ML-r²SCAN predicts that La6YAl5 (space group Cmmm) has an estimated electronic band gap of 0.00 eV.

ML-r²SCAN predicts that Nb3Rh on β-Ga2O3(100) has an interface energy E_int of -0.50 J/m2.

ML-r²SCAN predicts that the (111) surface of RuFe6Si (space group Pm-3) has an electron work function of 4.19 eV.

ML-r2SCAN with HSE06's shift predicts that amorphous Al68Mg19Hf13 oxide (remark: a learned potential made the glass; this method failed a lab check) has an estimated Tauc-plot optical bandgap of 5.74 eV.

ML-r2SCAN+rVV10 gives amorphous Si66Zr21Al13 oxide (remark: a learned potential made the glass) an elastic modulus of 73 GPa.

ML-r²SCAN predicts that monoclinic Cs2K4Hf3Pt6O21 (space group #15) (remark: without LO-TO splitting) has a maximum zone-center phonon frequency (no LO-TO splitting) of 712 cm⁻¹.

ML-r2SCAN+rVV10 gives a-Hf18.5La11.5Si7O52.3N10.7 (remark: a learned potential made the glass) an elastic modulus of 110 GPa.

ML-r²SCAN gives the orthorhombic MgSi2PN5(110) surface (space group #36) an ionization potential (IP) of 5.71 eV.

ML-r2SCAN with HSE06 band edges gives OsO2 on diamond(111) (remark: this method failed a lab check) a Φ_Bn of 4.12 eV.

ML-HSE gives a-Ti11.4Si10.3Al8.6Sc5.3O64.3 (remark: a learned potential made the glass) an estimated bandgap with tail states of 4.47 eV.

ML-r²SCAN gives a dilute Ti impurity in cubic Ag (space group #225) an enthalpy of solution from the pure element of 0.60 eV.

ML-r2SCAN+rVV10 gives the (1-10) surface of C8H10BLiO10 (space group P-1) a surface energy per unit area of 0.24 J/m2.

ML-r2SCAN+U+rVV10 gives orthorhombic MnC2F12 (space group #60) a modulus of rigidity (G) of 6.3 GPa.

ML-r²SCAN predicts that rhombohedral Na6Y2ZrSb2TeC48 (space group #166) has an E_form of -0.06 eV per atom.

ML-r²SCAN gives cubic Sc2CoPd (space group #225) an E_form of -0.60 eV per atom.

ML-r²SCAN predicts that the monoclinic Ta2NbW5Os(100) surface (space group #12) has an electron work function of 4.29 eV.

ML-HSE gives amorphous Ti68Si32 oxynitride with 7% N (remark: a learned potential made the glass) an estimated bandgap with tail states of 3.55 eV.

ML-RPBE gives the hexagonal Mg4Pt2AlSi(0001) surface (space group #187) an E_ad of O using RPBE of -0.78 eV.

ML-r2SCAN+rVV10 predicts that a-Si16.3In12.8Ge6.4O64.5 (remark: a learned potential made the glass) has a dens. of 4.18 g/cm^3.

ML-r²SCAN gives Zr2Cu5Hf12 (space group R-3m) a bulk modulus B_0 of 118 GPa.

ML-r2SCAN on a learned potential's paths gives migration of the platinum vacancy in tetragonal Pd15PtCd4 (space group #123) (path: the easiest) a diffusion barrier of 1.81 eV.

ML-r2SCAN+D3 gives amorphous As29Se71 (remark: a learned potential made the glass) an estimated band gap E_g excluding band-tail states of 1.63 eV.

ML-r²SCAN predicts that the (023) surface of V4W2Al3C3 (space group C2/c) has a surface energy per unit area of 2.31 J/m2.

ML-r2SCAN+rVV10 with HSE06 band edges predicts that cubic Ba2MgWO6(110) with a hexagonal ZnO(10-10) overlayer has a valence band offset (ZnO relative to Ba2MgWO6) of 0.62 eV.

ML-r2SCAN+U predicts that rhombohedral Sc6AlCuSiO13 (space group #160) has a bulk modulus B_0 of 165 GPa.

ML-r2SCAN+D4 predicts that the monoclinic GaScS3(001) surface (space group #11) has an ionization potential (IP) of 6.83 eV.

ML-r2SCAN+U predicts that K4NbV3Cl8F10 (space group P-1) has an E_form of -2.63 eV per atom.

ML-r²SCAN gives a-Ti16.6Nb10Ge2.8Ta1.9O68.7 (remark: a learned potential made the glass) a static dielectric constant of 24.3.

ML-r2SCAN+rVV10 with HSE06 band edges gives P63/mmc Mg(10-11) on Pbcn MgTe2O5(010) (remark: this method failed a lab check) a Φ_Bn of 1.18 eV.

ML-r2SCAN+rVV10 predicts that a-(Si0.64Ge0.25Zr0.11)O2 (remark: a learned potential made the glass) has a dens. of 2.84 g/cm^3.

ML-r2SCAN+rVV10 gives GdAgF4 (space group P3) a modulus of rigidity (G) of 32.9 GPa.

ML-r2SCAN with HSE06 band edges gives a fluorine vacancy in tetragonal SrCuSeF (space group #129) (remark: further charges may be stable) a (+1/0) thermodynamic transition level above the valence band edge of 1.76 eV.